Estimates, from a fitted model

Columns: ML-estimated melting point [K]; ML-estimated formation enthalpy [eV/atom]; ML-estimated incompressibility [GPa]; ML-estimated volume per atom [Å³]; ML-estimated Debye characteristic temperature [K]
Bi2I3 is 650 -0.37 15 41.2 105
HAg is 700 0.19 55 11.25 233
H₂Se is 300 -0.06 7.9 17.22 166
WCs₂F₆ is 890 -2.92 22 19.45 182
DyH3 [R-3] is 1400 -0.62 90 9.62 422
AuCo₂ is 1500 0.09 170 13.11 291
I₃N is 310 0.35 8 36.8 102
SbZr is 2000 -0.90 100 23.9 300